Within ML-r2SCAN, Al8InSn2 (space group C2/m) is found to have an E-modulus of 48 GPa. Within ML-r2SCAN, TlBa$_2$RhNb$_2$O$_9$ (space group P$\bar{3}$m1, #164) is found to have an E-modulus of 243 GPa.